# Approximate values from a learned model for materials that may not exist (not calculations)

When Sm12SnGe3N4 [P1] is calculated with ML-r2SCAN, the bulk modulus B0 is 80 GPa.

When ScTiSi [P4/nmm] is calculated with ML-r²SCAN, quasi-harmonic to first order, the mean linear thermal expansion coefficient at room temperature from r2SCAN is 8.7 ppm/K.

When Sr29Ac2Au2Se4O43 [Immm] is calculated with ML-r2SCAN, the average electron effective mass is 2.05 m₀.

We ran ML-r²SCAN+rVV10 with HSE06 band edges on Pm-3m Ti3InN(110) on I-42d MgGeAs2(101) (remark: this method failed a lab check) and found that its φBn is 0.75 eV.